These calculated values have been blurred a little, so none is exact.

Method: approximate DFT (r2SCAN); property: maximum saddle-point energy of jumps in which the solute moves; structure: Zn migration by the vacancy mechanism in Au (Fm-3m, fcc, on Au's site, paired with a vacancy of Au); value: about 0.43 eV.
Going by approximate DFT (r2SCAN), the maximum saddle-point energy of jumps in which the solute moves for Mo-vacancy-assisted migration of Mo-site In in molybdenum should be about 0.09 eV.
The approximate DFT (r2SCAN) functional places the maximum saddle-point energy of jumps in which the solute moves for Ta-vacancy-assisted migration of Ta-site Ga in rock-salt tantalum monocarbide (No. 225) (remark: The lowest form has the vacancy as far from the guest as the definition allows, so they may repel, and be kept together only by the definition) at about 0.79 eV.
System: Sn migration by the vacancy mechanism in Ni (Fm-3m, fcc, on Ni's site, paired with a vacancy of Ni); functional: approximate DFT (r2SCAN); maximum saddle-point energy of jumps in which the solute moves: 0.49 eV.
